Estimates only: a machine-learned model predicted what each named method would give, and no value below is a calculation or measurement. Some random noise has been added.

Q: What is the ML-predicted r2SCAN work of separation for Rh(001) in contact with rhombohedral perovskite-type LaAlO3(10-10) across an interface containing 8.6 Cl atoms per square nanometre (remark: not checked against measurements)? A: 0.3 J/m2.
When Rh(111) deposited over 3/4 ML of S on WO3(010) (monoclinic tungsten trioxide structure) (remark: not checked against measurements) is treated with ML-predicted r2SCAN, the work of separation (relaxed, with the impurity staying on whichever surface gives the lower energy) is 0.11 J/m2.
In ML-predicted r2SCAN, the relaxed adhesion energy (work per area to split the interface, minimized over which surface keeps the impurity) associated with a film of Au(001) on ZnF2(110) (rutile structure) with 0.17 ML of H at the interface (remark: not checked against measurements) is about 0.34 J/m².
We consider a film of Pb(111) on tungsten carbide-type TaN(10-10) with 1.4e15 atoms/cm² of Cr at the interface (remark: this method has passed no lab check, and failed one on pairs that react), for which the ML-predicted r2SCAN+rVV10 relaxed work of separation is 2.7 J/m².
Applied to the interface between Ag(001) and SrO(001) (rock salt structure) containing 1.4e15 atoms/cm² of Mn (remark: not checked against measurements), ML-predicted r2SCAN gives the work of separation as 2.0 J/m².
For Bi(0001) on MgO(001) (rock salt structure) with S at an areal density of 2.8 nm^-2 trapped beneath the film (remark: this method failed a lab check: a work of adhesion's change between two substrates), ML-predicted r2SCAN+rVV10 gives the interfacial work of separation as about 0.4 J/m2.
